Calculated results with some random noise added

crystal & system & functional & remark & result \\
\hline
hafnon, HfSiO4 & N in place of one O atom next to Ti in place of one Hf atom & approximate HSE06 & - & pair binding energy at total charge -3 -0.69 eV \\
ZB GaAs & Si_Ga-Sn_Ga pair & approximate HSE06 & - & binding energy (positive if they attract) (Si_Ga(+1) + Sn_Ga(+1) → Si_Ga–Sn_Ga(+2)) -0.32 eV \\
orthorhombic Si2N2O & C_N-V_N complex & approximate HSE06 & C_N–v_N(0) can rearrange into a lower defect; C_N–v_N can rearrange into a lower defect; v_N can rearrange into a lower defect & stabilization energy of the pair in C_N(-1) + v_N(+1) → C_N–v_N(0) 1.93 eV \\
2H-AlN & extra, interstitial N atom paired with an extra, interstitial N atom & approximate HSE06 & - & defect-pair binding energy for N_i(0) + N_i(+1) → N_i–N_i(+1) 2.1 eV \\